## As$_{2}$Ba$_{2}$Ca (space group P-3m1, trigonal), (10-11) surface plane
ML-r²SCAN results
ionization energy: 2.73 eV

## Ta3Nb on amorphous SiO2
ML-r²SCAN results
remark: a learned potential made the glass; this method failed a lab check
gate electrode EWF: 4.00 eV

## a-Ta-Al-O-N (cation ratio Ta:Al = 92:8, N/(N+O) = 0.19)
ML-r²SCAN results
remark: a learned potential made the glass
DC dielectric constant: 20.5

## crystalline Ti3WC4 on amorphous ZrO2
ML-r²SCAN results
remark: a learned potential made the glass
unrelaxed W$_{sep}$: 1.60 J/m2

## Ca$_{2}$Cs$_{2}$Nb$_{2}$O$_{10}$Ti (space group Fmm2, orthorhombic), (100) surface plane
ML-r²SCAN results
ionization energy: 2.83 eV

## δ-Ga$_{3}$Ni$_{5}$
ML-r²SCAN results
plasma frequency: 4.10 eV

## Ca$_{6}$GeN$_{2}$Se (space group Pmn2$_{1}$, orthorhombic), temperature: 300
ML-r²SCAN results
mean κ$_{lat}$ at 300 K with no phonon–isotope scattering (r2SCAN phonon BTE): 2.01 W m⁻¹ K⁻¹

## Ba$_{2}$LaO$_{10}$TeZn (space group P-1, triclinic)
ML-r²SCAN+rVV10 results
hole mass: 6.0 m0

## SnW/HfO$_{2}$ interface
ML-r²SCAN results
remark: a learned potential made the glass; this method failed a lab check
gate electrode EWF: 4.31 eV

## dysprosium ferrite (space group Pnma, orthorhombic)
ML-r²SCAN+U results
remark: without LO-TO splitting
highest phonon wavenumber at q = 0 (without LO–TO splitting): 657 cm-1

## CeCuMgS$_{3}$ (space group P2$_{1}$/m, monoclinic)
ML-r²SCAN results
hole mass: 8.4 m0

## Cl$_{6}$GeNa$_{2}$ (space group R-3, rhombohedral)
ML-r²SCAN+rVV10 results
hole mass: 3.4 m0